Output of a DFT surrogate for possibly hypothetical materials (not calculations)

We ran ML-r²SCAN on SnGaAlSc (space group Cmcm, no. 63) and found that its electrical resistivity at 300 K is 16 μΩ cm.

We ran ML-r²SCAN on Mn9AlCo7Ni7 (space group P2) and found that its electrical resistivity at 300 K is 17 μΩ cm.

We ran ML-r²SCAN on Cu3Ti2MgLaP2 (space group C2/m, no. 12) and found that its electrical resistivity at 300 K is 79 μΩ cm.

We ran ML-r²SCAN on Nb5Ba2O9 (space group P4/mmm, no. 123) and found that its electrical resistivity at 300 K is 23 μΩ cm.

We ran ML-r²SCAN on Hf4La3N4 (space group P-3m1, no. 164) and found that its electrical resistivity at 300 K is 54 μΩ cm.

We ran ML-r²SCAN on TiTe4 (space group P4/mcc, no. 124) and found that its electrical resistivity at 300 K is 92 μΩ cm.

When VIrAl2 (space group Fm-3m) is calculated with ML-r²SCAN, the electrical resistivity at 300 K is 21 μΩ cm.

When In5IrSr (space group P4/mmm, no. 123) is calculated with ML-PBEsol+SOC, the electrical resistivity at 300 K is 18 μΩ cm.

We ran ML-PBEsol on Nb3HfC4 (space group C2/m, no. 12) and found that its electrical resistivity at 300 K is 22 μΩ cm.

When NiTiTa2B4 (space group P-6m2, no. 187) is calculated with ML-r²SCAN, the electrical resistivity at 300 K is 30 μΩ cm.

We ran ML-PBEsol+SOC on ZnCa3 (space group I4/mmm, no. 139) and found that its electrical resistivity at 300 K is 24 μΩ cm.

We ran ML-r²SCAN on Pd3Sb2S2 (space group P2/m, no. 10) and found that its electrical resistivity at 300 K is 42 μΩ cm.

When Ti3B4 (space group Immm) is calculated with ML-r²SCAN, the electrical resistivity at 300 K is 12 μΩ cm.

When Al2Zn2La (space group I4/mmm, no. 139) is calculated with ML-r²SCAN, the electrical resistivity at 300 K is 14 μΩ cm.

When AuMg4Sc3 (space group Aea2, no. 41) is calculated with ML-r²SCAN, the electrical resistivity at 300 K is 45 μΩ cm.

We ran ML-r²SCAN on Al4Ca15Ge6 (space group Amm2, no. 38) and found that its electrical resistivity at 300 K is 144 μΩ cm.

When Zr2SeS2 (space group Cc, no. 9) is calculated with ML-r²SCAN, the electrical resistivity at 300 K is 76 μΩ cm.

When Zr2Mg7Y21O8 (space group Pm-3m, no. 221) is calculated with ML-r²SCAN, the electrical resistivity at 300 K is 88 μΩ cm.

When ZnInAu (space group Imm2, no. 44) is calculated with ML-r²SCAN, the electrical resistivity at 300 K is 10 μΩ cm.

We ran ML-r²SCAN on TiFeN2 (space group R3m, no. 160) and found that its electrical resistivity at 300 K is 73 μΩ cm.

We ran ML-r²SCAN on Zr10Sc5Sn9BRh2 (space group Pmm2, no. 25) and found that its electrical resistivity at 300 K is 104 μΩ cm.

We ran ML-PBEsol on Tl12As15Se8 (space group Cmce, no. 64) and found that its electrical resistivity at 300 K is 143 μΩ cm.

We ran ML-PBEsol on Hf2S3 (space group C2/m) and found that its electrical resistivity at 300 K is 44 μΩ cm.

When NiZr6As2 (space group P-3m1, no. 164) is calculated with ML-r²SCAN, the electrical resistivity at 300 K is 66 μΩ cm.